Estimates for ideal, clean interfaces

Compound, Method, Work of separation [J/m²]
Pm-3m CsBr(100) on P21/c NdSe2(100), estimated r2SCAN+rVV10, 0.43